formula & space group & method & static k value \\
\hline
Y$_{11}$RhF$_{36}$ & P1 & ML-r²SCAN0 & 9 \\
Mg$_2$Ga$_2$Te$_5$ & P$\bar{3}$m1 & ML-r²SCAN and r²SCAN+rVV10 & 14 \\